Cs2RbSb3H12O15 (space group P21/m) was studied in ML-r²SCAN, where its valence-band hole effective mass equals 21.2 mₑ.
CaPd2Al4 (space group I4/mmm) was studied in ML-GGA-PBEsol, where its bulk modulus K equals 106 GPa.
Within ML-HSE06, YBi3Si6O18 (space group #143) is found to have an estimated band gap of 5.03 eV.
PbS2 (space group Pbcn) was studied in ML-r²SCAN, where its modulus of rigidity equals 12.9 GPa.
Within ML-r2SCAN+rVV10, K7LiS7OF48 (space group R3m) is found to have an E_form of -2.19 eV/atom.
Within ML-r2SCAN+rVV10 with HSE06 band edges, interstitial Se in K6Rb4Th10Se25 (space group #5) (remark: further charges may be stable) is found to have a (0/-1) thermodynamic transition level above the valence band edge of 1.74 eV.
KTa0.25Sb0.75O3/La0.5Y0.5ScO3 on KTaO3(001) was studied in an ML model of a dielectric-dependent hybrid with spin–orbit coupling (remark: this method failed a lab check), where its ΔE_c (La0.5Y0.5ScO3 relative to KTa0.25Sb0.75O3) equals 3.91 eV.
Within ML-r2SCAN+rVV10 with HSE06 band edges, Pm-3m YAg(110) on Fd-3m Si(100) (remark: this method failed a lab check) is found to have an electron Schottky barrier of 0.41 eV.
Within ML-r²SCAN, a neutral vacant O site in orthorhombic perovskite GdRuO3 (O-rich chemical potentials) is found to have a ΔE_f of 4.45 eV.
P21/m HfS3(001) on I-42d CuGaS2(110) was studied in ML-r2SCAN+rVV10 with HSE06 band edges, where its ΔE_v (HfS3 relative to CuGaS2) equals -0.96 eV.
Within ML-r²SCAN, the (110) surface of CaY2InO (space group P4/mmm) is found to have a work function φ of 2.67 eV.
La5YO6 (space group #12) was studied in ML-r²SCAN, where its bulk modulus K equals 135 GPa.
Within ML-r²SCAN, CaSnP2 (space group #129) is found to have an E_form of -0.59 eV/atom.
Within ML-r2SCAN with HSE06 band edges, the Ge(111)–CoGa interface (remark: this method failed a lab check) is found to have an electron Schottky barrier of 0.59 eV.
Within ML-HSE06, Sr2Ir3O8 (space group #166) is found to have an estimated band gap of 0.65 eV.
Within ML-r2SCAN+U, HoCr19O48 (space group #1) (remark: 4f levels left out) is found to have an estimated band gap of 1.43 eV.